ML estimates for possibly hypothetical materials.

[ML-GGA-PBEsol] LuFeCuGe2 in I-4m2: largest atom-resolved magnetic moment = 1.48 μB
[ML-r2SCAN+U] Sr2HfVO6 in C2/m: largest atom-resolved magnetic moment = 0.82 μB
[ML-r2SCAN+rVV10] MgReCl6 in P-3: largest atom-resolved magnetic moment = 1.82 μB
[ML-r2SCAN+U] Ba16ZnMn7Mo8O48 in I4mm: largest atom-resolved magnetic moment = 4.1 μB
[ML-r2SCAN+U] Ni2TiO5 in Pbam: largest atom-resolved magnetic moment = 1.47 μB
[ML-r2SCAN+rVV10] Pa2VTe6 in P2_1/c: largest atom-resolved magnetic moment = 2.33 μB
[ML-r2SCAN+U] Fr16Ni7BeF48 in Fm-3m: largest atom-resolved magnetic moment = 1.18 μB
[ML-r2SCAN+U] Cu3CaFe8O16 in P-4m2: largest atom-resolved magnetic moment = 4.0 μB
[ML-r²SCAN] Co2Ni3Pt3 in Im-3m: largest atom-resolved magnetic moment = 2.23 μB
[ML-r2SCAN+U] LaSmGd2Ni2TiO10 in P2_1 (remark: 4f moments left out): largest atom-resolved magnetic moment = 7.0 μB
[ML-r²SCAN] MnNi2 in P4/nmm: largest atom-resolved magnetic moment = 3.66 μB
[ML-r2SCAN+U] NaGdIr2O6 in Pmc2_1: largest atom-resolved magnetic moment = 6.9 μB